{"compound": "Fr3LiAc4Cr8O32", "space_group": "P-3m1", "method": "ML-r2SCAN with spin–orbit coupling", "valence spin splitting [meV]": 0.0}
{"compound": "Fr5TlCl6", "space_group": "C2/m", "method": "ML-r2SCAN with spin–orbit coupling", "valence spin splitting [meV]": 0.0}
{"compound": "La3Li3SnTe8", "space_group": "P1", "method": "ML-r2SCAN with spin–orbit coupling", "valence spin splitting [meV]": 8.5}
{"compound": "ORbRhS", "space_group": "R3m", "method": "ML-r2SCAN with spin–orbit coupling", "valence spin splitting [meV]": 28.1}
{"compound": "SiBr4", "space_group": "P21/c", "method": "ML-r2SCAN with spin–orbit coupling", "valence spin splitting [meV]": 0.0}
{"compound": "KAlTe2", "space_group": "C2/c", "method": "ML-r2SCAN with spin–orbit coupling", "valence spin splitting [meV]": 0.0}
{"compound": "BH12IN8O12Pb", "space_group": "P-1", "method": "ML-r2SCAN with spin–orbit coupling", "valence spin splitting [meV]": 0.0}
{"compound": "C10H9NO6", "space_group": "P-1", "method": "ML-r2SCAN with spin–orbit coupling", "valence spin splitting [meV]": 0.0}
{"compound": "C10H28Br4P4Si", "space_group": "P-1", "method": "ML-r2SCAN with spin–orbit coupling", "valence spin splitting [meV]": 0.0}
{"compound": "CsRb2Pb2F7", "space_group": "C2/m", "method": "ML-r2SCAN with spin–orbit coupling", "valence spin splitting [meV]": 0.0}
{"compound": "Ba3Br2Se2", "space_group": "C2/m", "method": "ML-r2SCAN with spin–orbit coupling", "valence spin splitting [meV]": 0.0}
{"compound": "I3LiO12Zr2", "space_group": "R-3c", "method": "ML-r2SCAN with spin–orbit coupling", "valence spin splitting [meV]": 0.0}
{"compound": "FrSeH", "space_group": "I4/m", "method": "ML-r2SCAN with spin–orbit coupling", "valence spin splitting [meV]": 0.0}
{"compound": "AgClCsF6Fr", "space_group": "Cc", "method": "ML-r2SCAN with spin–orbit coupling", "valence spin splitting [meV]": 2.7}
{"compound": "Rb4HgAs2", "space_group": "C2/m", "method": "ML-r2SCAN with spin–orbit coupling", "valence spin splitting [meV]": 0.0}
{"compound": "F16Pb6Si", "space_group": "C2/c", "method": "ML-r2SCAN with spin–orbit coupling", "valence spin splitting [meV]": 0.0}
{"compound": "Be4MgS2Se3", "space_group": "I422", "method": "ML-r2SCAN with spin–orbit coupling", "valence spin splitting [meV]": 0.0}
{"compound": "BiLi4O8Sc3", "space_group": "Pc", "method": "ML-r2SCAN with spin–orbit coupling", "valence spin splitting [meV]": 2.2}
{"compound": "La2Rb3Se6Tl", "space_group": "C2/m", "method": "ML-r2SCAN with spin–orbit coupling", "valence spin splitting [meV]": 0.0}
{"compound": "monoclinic F6Li2Zr", "space_group": "P21/c", "method": "ML-r2SCAN with spin–orbit coupling", "valence spin splitting [meV]": 0.0}
{"compound": "Si2O3F2", "space_group": "P-1", "method": "ML-r2SCAN with spin–orbit coupling", "valence spin splitting [meV]": 0.0}
{"compound": "Ac3O9RhSc2", "space_group": "Imm2", "method": "ML-r2SCAN with spin–orbit coupling", "valence spin splitting [meV]": 7.7}
{"compound": "F6FeGaNa", "space_group": "P3", "method": "ML-r2SCAN with spin–orbit coupling", "valence spin splitting [meV]": 0.1}
{"compound": "C9H10BF3As3P", "space_group": "P21", "method": "ML-r2SCAN with spin–orbit coupling", "valence spin splitting [meV]": 3.5}